Output of a DFT surrogate for real and hypothetical materials:

Q: What does ML-r2SCAN give for tetragonal Ni₆AuGe (nickel gold germanide) (P4/mmm)?
A: The K0 is 202 GPa.

Task: estimate the ML-r2SCAN result for cubic Pt₇Ge (platinum germanide) (Fm3̄m).
Answer: K0 251 GPa

Task: estimate the ML-r2SCAN+rVV10 result for monoclinic IrTa₂O₇ (iridium tantalum oxide) (P2₁/c).
Answer: K0 207 GPa

Task: estimate the ML-r2SCAN result for monoclinic Ca-Lu-Mg-In compound Ca₂LuMg₄In (P2/m).
Answer: K0 36.6 GPa

Q: What does ML-r2SCAN give for monoclinic AgGeF₃ (P2₁/c)?
A: The K0 is 17.6 GPa.

Task: estimate the ML-r2SCAN+rVV10 result for monoclinic CrONp (Cm).
Answer: K0 103 GPa

Task: estimate the ML-r2SCAN result for orthorhombic Tm-Mg-Ga compound TmMgGa₂ (Cmcm).
Answer: K0 69 GPa

Task: estimate the ML-r2SCAN result for monoclinic Ti₂Mn₂GaSiC (Cm).
Answer: K0 132 GPa

Q: What does ML-r2SCAN give for monoclinic PbMgSi₂O₆ (C2/c)?
A: The K0 is 113 GPa.

Q: What does ML-r2SCAN give for tetragonal Ag-Pt-Ta compound AgPt₄Ta₁₁ (P4/mmm)?
A: The K0 is 228 GPa.

Q: What does ML-r2SCAN+U give for monoclinic CsBiMo₂O₈ (cesium bismuth molybdenum oxide) (C2/c)?
A: The K0 is 47.6 GPa.

Task: estimate the ML-r2SCAN+rVV10 result for Ca3Ta6CdBr18 (C2/m).
Answer: K0 21.6 GPa

Task: estimate the ML-r2SCAN result for tetragonal Y₅Os₄Ge₁₀ (yttrium osmium germanide) (P4/mbm).
Answer: K0 126 GPa

Task: estimate the ML-r2SCAN result for VRh4Ir (Cmmm).
Answer: K0 292 GPa

Task: estimate the ML-r2SCAN result for orthorhombic Ti-Nb-Al compound Ti₄Nb₄Al (Fmmm).
Answer: K0 135 GPa

Q: What does ML-r2SCAN give for tetragonal Nb₅Ru₄CuAu₂Ge₃ (I4̄m2)?
A: The K0 is 203 GPa.

Task: estimate the ML-PBEsol result for monoclinic Ni-Mg compound Ni₁₃Mg₂ (C2/m).
Answer: K0 187 GPa

Q: What does ML-r2SCAN give for La2Mn2N5 (I4/mmm)?
A: The K0 is 157 GPa.

Q: What does ML-r2SCAN give for monoclinic Y-Au compound Y₁₃Au₂ (C2/m)?
A: The K0 is 45.5 GPa.

Q: What does ML-r2SCAN+rVV10 give for C13H8AgF3Sb4O3S2 (P-1)?
A: The K0 is 15.2 GPa.

Q: What does ML-r2SCAN give for hexagonal MgCr₂As (magnesium chromium arsenide) (P6₃/mmc)?
A: The K0 is 70 GPa.

Task: estimate the ML-r2SCAN result for orthorhombic CaScHf₂N₄ (calcium scandium hafnium nitride) (Pmn2₁).
Answer: K0 194 GPa

Q: What does ML-r2SCAN give for monoclinic Au-Tl-Bi compound Au₂TlBi₂ (C2/m)?
A: The K0 is 51.9 GPa.

Task: estimate the ML-r2SCAN+D4 result for rhombohedral BiCeTe₂S (R3m).
Answer: K0 28.6 GPa